monoclinic U5Th5Rb10Se12S18 (Cm)
functional: ML-r²SCAN+rVV10 shifted to the HSE06 gap
photon energy hν at the 10 per micron onset of direct absorption: 2.46 eV

LaAuV6 (P4/mmm)
functional: ML-DFT-r2SCAN
Im ε_inter at ħω = 0.75 eV: 50.7

tetragonal Al4LaCa3 (P4/mmm)
functional: ML-DFT-r2SCAN
resistivity–mean free path product along the worst axis: 22.7 ×10⁻¹⁶ Ω m²

cubic PtLa3 (Pm-3m)
functional: ML-DFT-r2SCAN
−Re(ε)/Im(ε) at a wavelength of 633 nm: 0.79

LaV4Ag2AsS10 (R3m)
functional: ML-DFT-r2SCAN
CIELAB lightness: 64.2

KNaTi4N6 (Cmc21)
functional: ML-DFT-r2SCAN
VB1–VB2 splitting: 0.012 eV

orthorhombic CrCuTeO5 (Pmma)
functional: ML-r²SCAN+rVV10
max. atomic moment: 2.29 Bohr magnetons

hexagonal Al2Mg (P6_3/mmc)
functional: ML-DFT-r2SCAN
cell volume per atom: 18.5 Å^3/atom

Na4Li6GeB6O16 (Pna21)
functional: ML-DFT-r2SCAN
cV(298 K): 0.98 J g⁻¹ K⁻¹

orthorhombic HgMg2S3 (Cmc2_1), at 300 K
functional: ML-DFT-r2SCAN
phonon thermal diffusivity: 1.46 mm²/s

WSi2(110)/CuAu(101) interface
functional: ML-r²SCAN+rVV10
interfacial separation: 2.16 Å

cubic CaBa2SO6 (Fm-3m)
functional: ML-DFT-r2SCAN
B/G ratio: 1.65

tetragonal BiSn4O2F5 (P4/mmm)
functional: ML-r²SCAN+rVV10
mass density: 6.31 g/cm³

cubic PtRhTiMg (F-43m)
functional: ML-DFT-r2SCAN
density of states at the Fermi energy: 0.80 per eV per atom

orthorhombic Co3Sn2MoB3 (Pmma)
functional: ML-DFT-r2SCAN
net magnetization: 0.022 T

hexagonal In3Ni2Zn (P6/mmm)
functional: ML-DFT-r2SCAN
optical absorption per unit volume of a small spherical particle in water between 400 and 700 nm: 14.7 μm²/μm³